Read every value below as a machine-learned estimate of what the stated method would give, not as a calculation or measurement. Some random noise has been added.

As for the platinum-cadmium pair (Pt_{i}–Cd_{Si}) in elemental silicon-I, the binding energy (positive if they attract) (between neutral defects) with ML-HSE06 comes out at 1.5 eV.
ML-HSE06 | interstitial Li next to interstitial Na in zinc-blende SiGe (F-43m, an ordered alloy) | binding energy of the complex for neutral pair from neutral constituents (energy cost of separating the pair) | about 0.7 eV
The ML-HSE06 number for the E<sub>b</sub> (positive means attraction) for neutral defects of Ga<sub>Ge</sub>–Pd<sub>i</sub> in zinc-blende Si<sub>0.5</sub>Ge<sub>0.5</sub> (an ordered alloy) is 1.1 eV.
The ML-HSE06 value of the Eb (neutral pair from neutral constituents, energy released on pairing) for In on Ge's site next to interstitial H in diamond-cubic Ge (Fd-3m) is about 1.4 eV.
Using ML-HSE06, we find that the attachment energy (one extra neutral interstitial joining a neutral cluster, positive if bound) for the hafnium interstitial bound to the dopant-decorated vacancy C4V in Si is 5.8 eV.
ML-HSE06 puts the E_bind (> 0 is attractive) for neutral pair from neutral constituents for a complex of germanium-site iron and aluminum in an interstitial position in zinc-blende Si0.5Ge0.5 (ordered alloy) at about 2.6 eV.
Result for the O_i–Zr_Si complex in Si, ML-HSE06 level, pairing energy for neutral defects (energy released on pairing): 1.3 eV.
In the ML-HSE06 description of N on Si's site next to Zn on Si's site in zinc-blende SiGe (F-43m, an ordered alloy), the pair binding energy for neutral pair from neutral constituents (positive if bound) is about 1.55 eV.
